Estimates for ideal, clean interfaces

At the ML-r2SCAN+rVV10 level, cubic LiZnN(100) deposited on tetragonal LiOH(001) shows an interface separation energy of 0.58 J m-2. At the ML-r2SCAN+rVV10 level, cubic Ag(100) deposited on orthorhombic CoB(001) shows an interface separation energy of 2.55 J m-2. At the ML-r2SCAN+rVV10 level, cubic HfO₂(110) deposited on trigonal SrZn₂As₂(0001) shows an interface separation energy of 1.19 J m-2. According to ML-r2SCAN+rVV10, rhombohedral PdCoO₂(0001) deposited on rhombohedral InF₃(01-12) (remark: this method failed a lab check: work of separation) has an interface separation energy of 1.99 J m-2.